Output of a DFT surrogate for possibly hypothetical materials (not first-principles results):

Au9Bi6ZnLa3Sr in R-3m, rhombohedral by ML-r2SCAN -> T_D 136 K